Estimates for ideal, clean interfaces

- Rb2PtS2(013) [Immm] with a La2O2S(0001) [P-3m1] overlayer: estimated r2SCAN+rVV10 work of separation 0.7 J m⁻²
- ScNi2(110) [Fd-3m] with a Ta2AlC(0001) [P63/mmc] overlayer: estimated r2SCAN+rVV10 work of separation 4.9 J m⁻²